Estimated by a model fitted to DFT

At the ML-estimated HSE06 level, vacancy-assisted diffusion of substitutional Hf on Ca sites in fluorite-type CaF2 in #225 (neutral charge state) shows a migration barrier of 2.84 eV.

According to ML-predicted r2SCAN, Ta migration by the interstitial mechanism in BAs in F-43m (zinc-blende, charge +2) has a migration barrier of 2.83 eV.

At the ML-predicted HSE06 level, P migration by the interstitial mechanism in WS2 in P63/mmc (bulk 2H, charge 0) shows a migration barrier of 0.94 eV.

According to ML-estimated r2SCAN, vacancy-assisted diffusion of substitutional Te on O sites in polar orthorhombic HfO2 in #29 (2+ charge state) has a migration barrier of 2.43 eV.

At the ML-estimated HSE06 level, Ge migration by the interstitial mechanism in ZrO2 in P21/c (monoclinic, charge +2) shows a migration barrier of 2.89 eV.

According to ML-estimated HSE06, migration of the C interstitial in GaP (1- charge state) has a migration barrier of 1.04 eV.

According to ML-r2SCAN, migration of the H interstitial in tetragonal SnO in #129 (1- charge state) has a migration barrier of 0.53 eV.

According to ML-r2SCAN, migration of the Sb interstitial in ZnTe (3+ charge state) has a migration barrier of 1.25 eV.

At the ML-estimated HSE06 level, migration of the B interstitial in rutile GeO2 in #136 (3+ charge state) shows a migration barrier of 0.91 eV.

At the estimated r2SCAN level, vacancy-assisted diffusion of substitutional Hf on Al sites in AlN (2- charge state) shows a migration barrier of 2.69 eV.

At the ML-predicted r2SCAN level, vacancy-assisted diffusion of substitutional Te on O sites in bixbyite Sc2O3 in #206 (neutral charge state) shows a migration barrier of 3.27 eV.